At the ML-HSE06+SOC level, the junction between Ge and Hg0.25Zn0.5Cd0.25S (substrate: Si0.5Ge0.5(001)) shows an estimated Eg(Hg0.25Zn0.5Cd0.25S) of 1.93 eV.

At the ML-HSE06+SOC level, the junction between In0.875Al0.125As0.6875P0.3125 and Hg0.4375Zn0.25Mg0.3125S0.3125Se0.6875 (substrate: GaP0.25Sb0.75(110)) shows an estimated Eg(Hg0.4375Zn0.25Mg0.3125S0.3125Se0.6875) of 1.41 eV.

At the ML-HSE06+SOC level, In0.5Ga0.5As0.5P0.5/Cd0.4375Mg0.5625S0.4375Se0.5625 on InP(001) shows an estimated Eg(Cd0.4375Mg0.5625S0.4375Se0.5625) of 2.69 eV.

At the ML-HSE06+SOC level, the junction between AlSb0.125As0.875 and ZnTe0.625Se0.375 (substrate: InP(001)) shows an estimated Eg(ZnSe0.375Te0.625) of 1.82 eV.

At the ML-HSE06+SOC level, Al0.1875Ga0.8125N/In0.375Ga0.625N on In0.0625Ga0.9375N(0001) shows an estimated Eg(In0.375Ga0.625N) of 1.80 eV.

According to ML-HSE06+SOC, the junction between GaSb0.625As0.375 and Mg0.625Zn0.375S (substrate: InP(001)) has an estimated Eg(Zn0.375Mg0.625S) of 3.22 eV.

At the ML-HSE06+SOC level, Zn0.125Cd0.875Se/ZnSe0.25Te0.75 on In0.9375Al0.0625As(001) shows an estimated Eg(ZnSe0.25Te0.75) of 1.75 eV.

According to ML-HSE06+SOC, the junction between Ge0.28125Si0.71875 and MgTe (substrate: Si0.875Sn0.125(001)) has an estimated Eg(MgTe) of 1.39 eV.

According to ML-HSE06+SOC, the junction between GaN and Zn0.9375Mg0.0625O (substrate: ZnO(0001)) has an estimated Eg(Mg0.0625Zn0.9375O) of 2.72 eV.

At the ML-HSE06+SOC level, the junction between ZnTe0.375S0.625 and Ga0.4375Al0.5625As (substrate: GaAs(001)) shows an estimated Eg(Al0.5625Ga0.4375As) of 1.99 eV.

At the ML-HSE06+SOC level, the junction between AlAs and Hg0.625Zn0.1875Mg0.1875S (substrate: Zn0.125Mg0.875Se(001)) shows an estimated Eg(Hg0.625Zn0.1875Mg0.1875S) of 1.26 eV.

According to ML-HSE06+SOC, the junction between Cd0.5Zn0.5Se and Al0.9375Ga0.0625As0.125Sb0.875 (substrate: InAs(001)) has an estimated Eg(Al0.9375Ga0.0625As0.125Sb0.875) of 1.49 eV.

According to ML-HSE06+SOC, the junction between Ga0.9375In0.0625Sb and AlAs (substrate: InP(001)) has an estimated Eg(AlAs) of 1.65 eV.

At the ML-HSE06+SOC level, AlAs0.25P0.75/AlP on AlAs(110) shows an estimated Eg(AlP) of 1.98 eV.

According to ML-HSE06+SOC, the junction between Ga0.1875In0.8125P and ZnTe (substrate: InP(001)) has an estimated Eg(ZnTe) of 1.92 eV.

According to ML-HSE06+SOC, the junction between In0.1875Al0.125Ga0.6875As0.8125P0.1875 and AlP0.0625As0.9375 (substrate: GaAs(110)) has an estimated Eg(AlAs0.9375P0.0625) of 1.98 eV.